# ML estimates for real and hypothetical materials

Within ML-r2SCAN+rVV10, BaAgC [C2/c] is found to have an E$_f$ of -0.19 eV/atom.
Within ML-DFT-r2SCAN, non-crystalline Co$_{58}$Ta$_{30}$Cu$_{12}$ (remark: a learned potential made the glass) is found to have a density of 12.39 g/cm^3.
Within ML-DFT-r2SCAN, MnPt$_6$Si [P4/mmm] is found to have an E$_f$ of -0.46 eV/atom.
Mg$_3$Cd$_4$O$_6$(OH)Cl [P2/m] was studied in ML-r2SCAN+rVV10, where its G equals 35.6 GPa.
Within ML-r2SCAN+U, Co$_2$TeO$_6$ [P$\bar{3}$1m] is found to have a valence-band hole effective mass of 4.8 m_e.
Within ML-DFT-r2SCAN, glassy 39.3Al$_2$O$_3$-51.9SiO$_2$-8.9Ta$_2$O$_5$ (mol%) (remark: a learned potential made the glass) is found to have an estimated bandgap with tail states of 4.00 eV.
the GaPt–a-HfO$_2$ interface was studied in ML-DFT-r2SCAN (remark: a learned potential made the glass; this method failed a lab check), where its eWF equals 4.17 eV.
BaMg$_2$Sb$_2$(10$\bar{1}$1) on cubic hafnium oxide (110) was studied in ML-r2SCAN+rVV10 (remark: this method failed a lab check), where its work of separation W$_{sep}$ equals 1.09 J m-2.
V$_{\mathrm{S}}$ in BaSnSiS$_4$ [R$\bar{3}$m] was studied in ML-DFT-HSE06 (remark: further charges may be stable), where its (0/1-) charge transition level above the VBM equals 2.08 eV.
Al$_{\mathrm{Si}}$ in β-silicon triboride (at the chemical potential limit most favorable to the defect) was studied in ML-r2SCAN with HSE06 band edges (remark: further charges may be stable), where its formation energy (E$_F$ = E$_g$/2) equals 1.18 eV.
gold(III) sulfide (Au$_2$S$_3$) [Fdd2] (temperature: 300 K) was studied in ML-r2SCAN+rVV10, where its lattice thermal conductivity without isotope scattering equals 8.0 W/mK.
Within ML-DFT-r2SCAN, cesium aluminum tungstate (CsAlW$_2$O$_8$) [R$\bar{3}$m] is found to have a conduction-band effective mass of 5.3 m_e.
2L-UAsI was studied in ML-r2SCAN+rVV10 (remark: this method failed a lab check), where its ideal work of separation equals 0.268 J m-2.
Within ML-HSE06 + spin-orbit coupling, In0.3125Ga0.6875P/Al0.1875Ga0.8125As0.8125Sb0.1875 on InP(001) (remark: this method failed a lab check) is found to have a conduction band offset E$_c$(Al$_{0.1875}$Ga$_{0.8125}$As$_{0.8125}$Sb$_{0.1875}$) − E$_c$(In$_{0.3125}$Ga$_{0.6875}$P) of -0.11 eV.
Within ML-PBEsol + spin-orbit coupling, Pd6Bi2P [Fm-3m] is found to have an intrinsic resistivity at 300 K of 48 μΩ cm.
Pd$_5$In$_3$ on AlGaN$_2$(000$\bar{1}$) was studied in ML-r2SCAN with HSE06 band edges (remark: this method failed a lab check), where its barrier height Φ$_{Bn}$ equals 3.08 eV.